Estimates from a network trained on simulations for known or invented materials

Calculations on a rhombohedral NaScO₂(101̄1)/cubic cadmium sulfide (111)A junction with ML-r²SCAN+rVV10 with HSE06 band edges yield a valence-band edge of NaScO₂ above that of CdS of -1.19 eV.
Calculations on a tetragonal bismuth oxybromide (001)/orthorhombic strontium stannate (010) junction, lattice match 2 with ML-r²SCAN+rVV10 with HSE06 band edges yield a valence-band edge of BiOBr above that of SrSnO₃ of -1.51 eV.
With ML-r²SCAN+rVV10 with HSE06 band edges, we obtain for a rhombohedral Ge₄As₂Te₇(0001)/trigonal SrMg₂As₂(0001) junction, lattice match 2 a valence-band edge of Ge₄As₂Te₇ above that of SrMg₂As₂ of -0.03 eV.
With ML-r²SCAN+rVV10 with HSE06 band edges, we obtain for a cubic copper tantalum sulfide (100)/tetragonal silver zinc tin sulfide (001) junction a valence-band edge of Cu₃TaS₄ above that of Ag₂ZnSnS₄ of -0.46 eV.
Calculations on a cubic silicon(111)/orthorhombic Ba₃P₄(010) junction with ML-r²SCAN+rVV10 with HSE06 band edges yield a valence-band edge of Si above that of Ba₃P₄ of 0.02 eV.
With ML-r²SCAN+rVV10 with HSE06 band edges, we obtain for a monoclinic hafnium trisulfide (001)/orthorhombic Ag₂BaSnS₄(100) junction a valence-band edge of HfS₃ above that of Ag₂BaSnS₄ of -1.31 eV.
With ML-r²SCAN+rVV10 with HSE06 band edges, we obtain for a cubic calcium fluoride (110)/orthorhombic Bi₂GeO₅(110) junction a valence-band edge of CaF₂ above that of Bi₂GeO₅ of -2.78 eV.
With ML-r²SCAN+rVV10 with HSE06 band edges, we obtain for a monoclinic tantalum pentoxide (110)/rhombohedral Ca₂AsI(0001) junction a valence-band edge of Ta₂O₅ above that of Ca₂AsI of -2.25 eV.